Predictions of a model fitted to DFT for materials that may not exist

With ML-HSE06, we obtain for a missing carbon atom (v_{C}) in AuCa2C3H (P4/mbm) (remark: further charges may be stable) a transition level above valence band (+1/0) of 0.71 eV.
With ML-HSE06, we obtain for substitutional silicon on the gallium site (Si_{Ga}) in ordered Sc0.125Ga0.875N (Cm) (remark: further charges may be stable) a transition level above valence band (+1/0) of 3.36 eV.
Calculations on F on O's site in BaTi2O5 (Pnma) with ML-r2SCAN with HSE06 band edges (remark: further charges may be stable) yield a transition level above valence band (+1/0) of 3.88 eV.
Calculations on substitutional iron on the molybdenum site (Fe_{Mo}) in MoLaO3 (R-3) with ML-HSE06 (remark: further charges may be stable) yield a transition level above valence band (+1/0) of 0.69 eV.
Calculations on substitutional bromine on the oxygen site (Br_{O}) in ordered Zn0.5Cd0.5O (R-3m) with ML-HSE06 (remark: further charges may be stable) yield a transition level above valence band (+1/0) of 1.69 eV.
With ML-HSE06, we obtain for Ce on Cd's site in Cu2CdSiTeSe3 (Cm) (remark: further charges may be stable) a transition level above valence band (+1/0) of 1.27 eV.
With ML-HSE06, we obtain for a missing yttrium atom (v_{Y}) in W11Y8O46 (P2) (remark: further charges may be stable) a transition level above valence band (+1/0) of 0.70 eV.
Calculations on substitutional germanium on the aluminum site (Ge_{Al}) in AlCu5S4 (R3m) with ML-r2SCAN+rVV10 with HSE06 band edges (remark: further charges may be stable) yield a transition level above valence band (+1/0) of 0.51 eV.
Calculations on substitutional cerium on the mercury site (Ce_{Hg}) in ordered Hg0.5Zn0.5Se (Pna21) with ML-r2SCAN+rVV10 with HSE06 band edges (remark: further charges may be stable) yield a transition level above valence band (+1/0) of 1.03 eV.
Calculations on Ga vacancy in GaVF6 (R-3) with ML-r2SCAN with HSE06 band edges (remark: further charges may be stable) yield a transition level above valence band (+1/0) of 1.09 eV.
With ML-r2SCAN+rVV10 with HSE06 band edges, we obtain for Al on Mg's site in MgCd3Se4 (P-43m) (remark: further charges may be stable) a transition level above valence band (+1/0) of 2.03 eV.
Calculations on Cl vacancy in ICl (I41/amd) with ML-r2SCAN+rVV10 with HSE06 band edges (remark: further charges may be stable) yield a transition level above valence band (+1/0) of 0.95 eV.